Machine-learning estimates, not calculations

We ran ML-r2SCAN+rVV10 on Fm3̄m Fe₃Al (100)/P6₃/mmc C (0001) and found that its interface separation energy is 1.23 J/m^2. When P2₁/m ZrTe₃ (001)/Pnma LaRhO₃ (001) is calculated with ML-r2SCAN+rVV10 (remark: this method failed a lab check: work of separation), the interface separation energy is 0.78 J/m^2. When Fddd TiGe₂ (111)/I4̄2d MgGeP₂ (110) is calculated with ML-r2SCAN+rVV10 (remark: this method failed a lab check: work of separation), the interface separation energy is 1.3 J/m^2. When Pnma PdGe (101)/I4/mcm Hf₂Ge (211) is calculated with ML-r2SCAN+rVV10, the interface separation energy is 3.03 J/m^2.